Rough figures, taken from calculations and perturbed at random.

For P for Si in plane 2 (site 4, with 1 Ti and 4 Si as neighbours) at a contact of amorphous Ti0.33Si0.67 on Si, sample 2, the segregation energy ΔE$_{seg}$ vs. bulk expected from approximate r2SCAN (VASP, relaxed, k points: 4) is -0.5 eV.
The approximate r2SCAN (VASP, unrelaxed) segregation energy ΔE$_{seg}$ vs. bulk for the Al-doped a-Ti$_{0.50}$Si$_{0.50}$/Si contact (sample 6, dopant on Si site 4 in the film, coordination 6 Ti + 1 Si) is about -0.5 eV.
For wide sample 3 of the a-Ti$_{0.50}$(Si,Ge)0.50/Si$_{0.5}$Ge$_{0.5}$ contact stack with P in place of Si in the film (site 21, coordination shell of 6 Ti, 1 Ge and 1 Si), approximate HSE06+SOC gives the segregation energy ΔE$_{seg}$ vs. bulk as about -1.0 eV.
For substitutional B on Ge site 5 of plane 2, with 3 Ge and 1 Si nearest neighbors, in wide sample 9 of an amorphous Ti$_{0.50}$(Si,Ge)0.50 contact to Si$_{0.5}$Ge$_{0.5}$, we find the approximate r2SCAN (VASP, relaxed) segregation energy ΔE$_{seg}$ vs. bulk to be 0.2 eV.
In the approximate HSE06+SOC description of B for Si in plane 3 (site 1, with 2 Ge and 2 Si as neighbours) at a contact of amorphous Ti0.62(Si,Ge)0.38 on Si0.5Ge0.5, sample 1, the segregation energy ΔE$_{seg}$ vs. bulk is -0.45 eV.
For the segregation energy ΔE$_{seg}$ vs. bulk for B_Si at the a-Ti$_{0.50}$Si$_{0.50}$/Si contact (sample 15, plane 1, site 1, neighbours: 2 Ti, 3 Si), the approximate r2SCAN (Ansatz, on VASP's structure) value is about -1.17 eV.
Density functional theory with approximate HSE06+SOC puts the segregation energy ΔE$_{seg}$ vs. bulk for the In-on-Si substitution with 1 Ti, 1 Ge and 3 Si neighbours at the a-Ti$_{0.50}$(Si,Ge)0.50-on-Si$_{0.5}$Ge$_{0.5}$ contact (layer 1, site 1, sample 17) at about -1.21 eV.
[approximate r2SCAN (VASP, relaxed)] The segregation energy ΔE$_{seg}$ vs. bulk for silicon contacted by amorphous Ti$_{0.50}$Si$_{0.50}$ (sample 6) with B in place of Si at site 3 of plane 4 (4 neighboring Si atoms) is -0.5 eV.
When the Se-for-Si substitution at plane 5, site 8 (4-fold coordinated by Si) in wide sample 1 of the a-Ti$_{0.50}$Si$_{0.50}$-on-Si contact is treated with approximate HSE06+SOC, the segregation energy ΔE$_{seg}$ vs. bulk is -0.6 eV.
Approximate r2SCAN (VASP, relaxed, spin orbit: False) segregation energy ΔE$_{seg}$ vs. bulk for interstitial In in the amorphous film of an a-Ti$_{0.33}$(Si,Ge)0.67/Si$_{0.5}$Ge$_{0.5}$ contact (site 1, 1 Ge and 4 Si neighbors, sample 3): about -0.75 eV.
According to approximate HSE06+SOC, the segregation energy ΔE$_{seg}$ vs. bulk for the Al-for-Si substitution at plane 3, site 3 (4-fold coordinated by Si) in wide sample 3 of the a-Ti$_{0.50}$Si$_{0.50}$-on-Si contact equals about -1.2 eV.
The approximate r2SCAN (VASP, unrelaxed, k points: 2) value of the segregation energy ΔE$_{seg}$ vs. bulk for silicon contacted by amorphous Ti$_{0.50}$Si$_{0.50}$ (sample 10) with B in place of Si at site 2 of plane 5 (4 neighboring Si atoms) is -0.35 eV.
Going by approximate r2SCAN (VASP, unrelaxed), the segregation energy ΔE$_{seg}$ vs. bulk for interstitial P in the amorphous film of an a-Ti$_{0.50}$Si$_{0.50}$/Si contact (site 3, 1 Ti and 4 Si neighbors, sample 6) should be about 1.86 eV.
For In for Si in plane 5 (site 1, with 4 Si as neighbours) at a contact of amorphous Ti0.50Si0.50 on Si, sample 10, approximate HSE06+SOC gives the segregation energy ΔE$_{seg}$ vs. bulk as -0.59 eV.
For silicon contacted by amorphous Ti$_{0.50}$Si$_{0.50}$ (sample 14) with B in place of Si at site 1 of plane 2 (4 neighboring Si atoms), approximate r2SCAN (Ansatz, on VASP's structure, k points: 4) gives the segregation energy ΔE$_{seg}$ vs. bulk as -0.7 eV.
